compound, space group, method, DOS at the Fermi level (SOC included) [per eV per atom]
Sc3Co12Bi, P4/mmm, ML-r²SCAN, 0.7
CaAlAuSi2, Pm, ML-r²SCAN, 0.18